Task: estimate the ML-r²SCAN with HSE06's shift result for amorphous Ti56Sn44 oxide (remark: a learned potential made the glass; this method failed a lab check).
Answer: estimated E_Tauc 3.80 eV